Surrogate-model predictions

## Cmcm HfGe2(010) on Pm-3m Ti3AlN(110)
estimated r²SCAN+rVV10 results
work of separation: 3.81 J m-2